Compound, Symmetry, Functional, E_f [eV per atom]
Ga3Zn2B, C2/m, ML-r²SCAN, 0.08